Machine-learning estimates, not calculations

crystal; symmetry; system; functional; remark; result
m-HfO2; -; first-neighbour pair formed by N occupying one O site and Re occupying one Hf site; estimated HSE06; shallow levels aren't counted; transition level above valence band (+1/0) 3.12 eV
hexagonal boron nitride; -; carbon atom occupying a nitrogen lattice site neighboring a vanadium interstitial defect; ML-estimated HSE06; shallow levels aren't counted; (2+/1+) double donor level above the valence band 0.58 eV
alpha-Al2O3; -; F_i defect directly beside a single B atom replacing Al; estimated HSE06; shallow levels aren't counted; (-1/-3) level measured from the valence band maximum 7.65 eV
c-Si; -; Pd at a site normally held by Si paired with interstitial Ni at nearest-neighbour distance; ML-predicted HSE06; shallow levels aren't counted; thermodynamic +1/0 level above the valence band 0.27 eV
4H-SiC; -; Cu substituting for C paired with a Zn atom occupying a Si site; ML-estimated HSE06; shallow levels aren't counted; transition level above valence band (-1/-2) 1.87 eV
monoclinic ZrO2; -; Y_Zr-Zn_Zr pair; ML-estimated HSE06; shallow levels aren't counted; ε(-1/-3) − E_V 1.67 eV
wurtzite AlN; P63mc; complex of arsenic in place of one nitrogen atom and substitutional gallium on the aluminum sublattice; ML-estimated HSE06; shallow levels aren't counted; transition level above valence band (+1/0) 1.3 eV
low quartz (SiO2); -; complex of Ag occupying one Si site and B occupying one Si site at nearest-neighbour separation; ML-HSE06; shallow levels aren't counted; transition level for -2/-3 relative to the VBM 4.31 eV
β-Ga2O3; -; Ni occupying one Ga site adjacent to the H_i defect; estimated HSE06; shallow levels aren't counted; E(+1/0) − E_VBM 0.9 eV
rhombohedral LaAlO3; R-3c; nearest-neighbor pair of an Al interstitial and a Cu atom occupying a La site; ML-estimated HSE06; shallow levels aren't counted; +3/+2 thermodynamic level (from VBM) 0.45 eV
zinc-blende BAs; -; P_B-V_As pair; ML-predicted HSE06; shallow levels aren't counted; thermodynamic charge transition level (+1/0) from the valence band 1.01 eV
zinc-blende InP; -; Ga atom occupying a P site paired with a Ta atom occupying an In site; ML-estimated HSE06; shallow levels aren't counted; thermodynamic charge transition level (+1/0) from the valence band 0.51 eV
cubic diamond (C); -; extra, interstitial N atom beside a Mn atom at an interstitial site; estimated HSE06; shallow levels aren't counted; energy of the +1/0 transition above the valence band top 3.1 eV
HfZrO4; Pc; substitutional Si on the Hf site next to the Sc-on-Zr substitution, an ordered alloy; estimated HSE06; shallow levels aren't counted; +1/0 thermodynamic level (from VBM) 0.76 eV
crystalline InGaZnO4, with Ga and Zn ordered in rows; -; La on Ga's site next to Y on In's site; estimated HSE06; shallow levels aren't counted; +1/0 level relative to the VBM 0.32 eV